Estimated by a model fitted to DFT

According to estimated HSE06 hybrid DFT, the hydrogen–tungsten complex (Hᵢ–W(Zr)) in monoclinic ZrO₂ [#14] has a binding energy (isolated defects minus complex) for neutral defects of 1.61 eV.